These notes report only estimates from a machine-learned model of what the named methods would give, not calculations or measurements. Some random noise has been added.

The ML-predicted r2SCAN+rVV10 impurity-modified work of separation for the interface between Sr(001) and ZrC(001) containing a sheet density of 1.0e15 H atoms per cm² (remark: this method has passed no lab check, and failed one on pairs that react) is 0.9 J/m2.
Our ML-predicted r²SCAN estimate of the relaxed separation energy per unit area for the NiAl(110)/TiO2-terminated SrTiO₃(001) boundary decorated with Zr at an areal density of 6.6 nm^-2 (remark: not checked against measurements) is 2.7 J/m2.
The table lists the ML-predicted r²SCAN relaxed work of adhesion for Ta₂C(011̄2) coated with Os(0001), with N at an areal density of 5.5 nm^-2 at the boundary (remark: not checked against measurements) as about 2.5 J/m2.
For Ta(110) on ZrO2-terminated BaZrO₃(001) with F at 0.44 monolayer coverage trapped beneath the film (remark: not checked against measurements), we find the ML-predicted r²SCAN interfacial work of separation to be 1.0 J/m2.
Result for the Cu(111)/VB(101) interface with O impurities at 1.2e15 cm⁻² (remark: not checked against measurements), ML-predicted r²SCAN level, relaxed separation work (lower of the values for leaving the impurity on the film or on the substrate): 0.33 J/m2.
The ML-predicted r²SCAN relaxed separation work (lower of the values for leaving the impurity on the film or on the substrate) for the Pt(111)-on-PdCoO₂(011̄2) interface carrying S at 1/2 monolayer coverage (remark: not checked against measurements) is about 0.4 J/m2.
For reference, the ML-predicted r²SCAN work of separation (relaxed separated slabs minus the joined interface, per unit area, with the impurity on its preferred side) for MoB₂(101̄4) covered first with 4.3 atoms/nm² of Cl and then with Au(001) (remark: not checked against measurements) is 0.71 J/m2.
For the interfacial work of separation for a layer of Ru(0001) on a substrate of BaSO₄(100) with H at an areal density of 13.6 nm^-2 sandwiched between them (remark: this method failed a lab check: a work of adhesion's change between two substrates), the ML-predicted r2SCAN+rVV10 value is about 0.5 J/m2.
ML-predicted r2SCAN+rVV10 puts the relaxed work of separation (impurity left on the energetically preferred surface) for the Sn(100)/LiTaO₃(112̄0) interface after the addition of Mn at 2.5 atoms per nm² (remark: this method failed a lab check: a work of adhesion's change between two substrates) at 0.54 J/m2.
For reference, the ML-predicted r2SCAN+rVV10 relaxed film-substrate work of separation for Cr(110)/NbN(110) with 10.4 atoms/nm² of F between film and substrate (remark: this method has passed no lab check, and failed one on pairs that react) is 1.4 J/m2.
With exchange and correlation described by ML-predicted r2SCAN+rVV10, the work of separation (relaxed, with the impurity staying on whichever surface gives the lower energy) for the Au(111)/RuO₂(101) interface with C at an areal density of 6.2 nm^-2 (remark: this method has passed no lab check, and failed one on pairs that react) is about 0.7 J/m2.
The ML-predicted r²SCAN prediction for the work of adhesion (energy per area to part the interface into relaxed surfaces, leaving the impurity where the energy is lower) of a film of In(101) on Al-terminated Ta₂AlC(0001) with Cl at 8.2 atoms per nm² at the interface (remark: not checked against measurements) is 0.07 J/m2.
Result for W(110) deposited over 1.1e15 S atoms per square centimetre on TiSi-terminated Ti₅Si₃(101̄1) (remark: this method has passed no lab check, and failed one on pairs that react), ML-predicted r2SCAN+rVV10 level, relaxed adhesion energy (work per area to split the interface, minimized over which surface keeps the impurity): 2.4 J/m2.
